Estimates, from a fitted model

Each compound, then its ML-estimated band gap [eV]
Ga0.95In0.05V4Se8 (gallium indium vanadium selenide) = 0.17
La0.02Sr0.98SnO3 (lanthanum strontium tin oxide) = 4.4
AlSr2SbCl4 = 2.5
Rb2HfClO2F5 = 5.5
Dy(AlS2)3 = 2.9
TbYbS3 (terbium ytterbium sulfide) = 1.8
CsPbI0.5Br2.5 = 2.3
Bi2Mo0.75S0.25O6 = 2.7